| Crystal | Space group | System | Functional | Remark | Result |
|---|---|---|---|---|---|
| In$_{5}$Cu$_{2}$Y | No. 71 | - | ML-r2SCAN | - | plasma frequency 4.8 eV |
| (210) wurtz-stannite CdAg$_{2}$GeS$_{4}$ surface | - | from the bulk band edges | ML-HSE06 | - | ionization potential 6.2 eV |
| Na6Ru4Br9Cl9 | P4 | - | ML-r²SCAN+rVV10 | - | mean electron effective mass 18 electron masses |
| MgLa$_{2}$GeO$_{6}$ | No. 148 | - | ML-r2SCAN | without LO-TO splitting | highest zone-center phonon frequency 720 cm⁻¹ |
| (001) orthorhombic InLiSe$_{2}$ surface | - | - | ML-r2SCAN | - | surface energy 0.5 J/m² |
| Na2C2 | Immm | - | ML-HSE06 | - | shear modulus 17 GPa |
| Bi2Zr6O15 | P21 | - | ML-r2SCAN | - | formation energy -3.2 eV per atom |
| Ga$_{2}$Ca$_{5}$As$_{6}$ | No. 55 | Si$_{\mathrm{As}}$ center | ML-HSE06 | further charges may be stable | transition level above valence band (0/-1) 0.4 eV |
| ZrGe on GaN(0001) | - | - | ML-r²SCAN with HSE06 band edges | this method failed a lab check | electron barrier 0.9 eV |
| amorphous SiO$_{2}$ covered by Ba$_{3}$Sr | - | - | ML-r2SCAN | a learned potential made the glass | unrelaxed work of separation 3.1 J/m² |
| NaAg3Ge2O6 | P63/mcm | - | ML-r2SCAN | without LO-TO splitting | highest zone-center phonon frequency 703 cm⁻¹ |
| a-Se$_{0.43}$S$_{0.28}$Si$_{0.2}$Ge$_{0.09}$ | - | - | ML-r²SCAN+D3 | a learned potential made the glass | formation energy -0.4 eV/atom |
| crystalline Si3SnC4 on amorphous HfO2 | - | - | ML-r2SCAN | a learned potential made the glass | unrelaxed work of separation 2.4 J/m² |
| V$_{5}$MnCsN$_{7}$ | No. 216 | - | ML-r²SCAN+rVV10 | - | bulk modulus 165 GPa |
| AlSiP | No. 2 | - | ML-r2SCAN | - | mean lattice thermal conductivity with one isotope of each element at 300 K by the Boltzmann equation in r2SCAN 51 W/(m K) |
| Cmcm SrSn(010) on Pbam PbZrO3(001) | - | - | ML-r²SCAN+rVV10 with HSE06 band edges | this method failed a lab check | electron barrier 0.0 eV |